Neural-network predictions for possibly hypothetical materials

At the ML-r2SCAN+rVV10 level, 1L TiS3 in contact with Ru(0001) shows an unrelaxed work of separation W_sep of 3.02 J/m^2.